Estimated by a model fitted to DFT

film of PdGa(110) (P2_13) on PbBi2S4(001) (Pnma) by ML-estimated r²SCAN+rVV10 (remark: this method failed a lab check: work of separation) → ideal work of separation (W_sep) 1.3 J m⁻²
film of InGaSb2(100) (P-4m2) [zincblende (110)] on InSe(0001) (P6_3/mmc) by ML-estimated r²SCAN+rVV10 → ideal work of separation (W_sep) 0.2 J m⁻²
film of SrMg2Bi2(0001) (P-3m1) on BiNbO4(010) (Pnna) by ML-estimated r²SCAN+rVV10 → ideal work of separation (W_sep) 1 J m⁻²
Pm-3m TmAu(110) on Pm-3m YAg(110) by ML-estimated r²SCAN+rVV10 → ideal work of separation (W_sep) 2.3 J m⁻²
P-3m1 Sc2C(10-10) on Im-3m Li(110) by ML-estimated r²SCAN+rVV10 → ideal work of separation (W_sep) 1.4 J m⁻²
film of Ta5Si3(110) (I4/mcm) on TiAl(101) (P4/mmm) by ML-estimated r²SCAN+rVV10 → ideal work of separation (W_sep) 3.9 J m⁻²
film of InSe(0001) (P6_3/mmc) on Cs2P3(001) (Fmmm) by ML-estimated r²SCAN+rVV10 → ideal work of separation (W_sep) 0.2 J m⁻²
Ibam SiS2(010) on I-42m Cu2ZnGeSe4(001) by ML-estimated r²SCAN+rVV10 → ideal work of separation (W_sep) 0.4 J m⁻²